Machine-learned estimates follow: all values approximate what the named method would give, and none is a calculation or measurement. Some random noise has been added.

We consider Mn at an interstitial site with Sc at an interstitial site as its nearest neighbour in Ga2O3, for which the ML-predicted HSE06 neutral complex binding energy is 0.13 eV.
The defect-pair binding energy that ML-predicted HSE06 assigns to the nearest-neighbour configuration of Hf occupying one Si site and an interstitial Au atom in SiGe (remark: all defects neutral) is about 2.3 eV.
For a system consisting of the In vacancy and Se substituting for P side by side in InP (F-43m), the ML-predicted HSE06 pair dissociation energy (energy needed to split the neutral pair into isolated neutral defects) is 1.5 eV.
Applied to the Ta(110)/β-gallia-type Al2O3(100) interface with Ti at 3.1 atoms per nm² (remark: not checked against measurements), ML-predicted r2SCAN gives the relaxed work of separation (cost per unit area of detaching the film, with the impurity on the more favourable face) as about 0.2 J/m².
Note that the ML-predicted r2SCAN+rVV10 film-substrate work of separation (including relaxation, with the impurity remaining on the surface where it is more stable) for Pt(111) on fluorite-type CeO2(111) with 0.15 ML of Cl where the two meet (remark: this method failed a lab check: a work of adhesion's change between two substrates) is 0.54 J/m².
The ML-predicted HSE06 number for the defect-pair binding energy of a defect pair in Si3N4 (P63/m) with Nb at a site normally held by Si next to Bi on the N sublattice (remark: all defects neutral) is 0.4 eV.
In the case of an interface holding 4.5 atoms/nm² of F between Mo(110) and Sr-ended SrHfO3(101) (orthorhombic perovskite structure) (remark: not checked against measurements), the relaxed work of adhesion from ML-predicted r2SCAN is 0.7 J/m².
Note on the Zr5Ge3 (Mn5Si3 type)/Ge(111) interface with Sn on the Ge sublattice (remark: an idealized interface): segregation energy (minimum dopant energy over interface sites minus its energy within the semiconductor) with ML-predicted r2SCAN is 0.20 eV.
The interfacial segregation energy that ML-predicted r2SCAN assigns to Al substituting for Si at the interface between VH2 (relaxed from COD 1538936) and Si(001) (remark: an idealized interface) is -1.2 eV.
The ML-predicted HSE06 result for the binding energy (neutral pair relative to its separate neutral parts, positive if bound) of Ru on the Si sublattice with a single Cl interstitial as its nearest neighbour in Si (Fd-3m) is about 0.6 eV.
Our ML-predicted HSE06 estimate of the binding energy (neutral pair relative to its separate neutral parts, positive if bound) for substitutional Pd next to the Co interstitial in germanium is about 1.5 eV.
